crystal & theory & remark & electron barrier [eV] \\
\hline
Er3Si5 on O-terminated diamond(001) & ML-r2SCAN with HSE06 band edges & this method failed a lab check; 4f levels left out & 3.12 \\